According to ML-DFT-r2SCAN, Mg2Ti10AlTl2V [P-3m1] has a product of resistivity and electron mean free path along the least favourable axis of 54 ×10⁻¹⁶ Ω m². According to ML-DFT-r2SCAN, Zr7Ni10 [Cmce] has a product of resistivity and electron mean free path along the least favourable axis of 31 ×10⁻¹⁶ Ω m².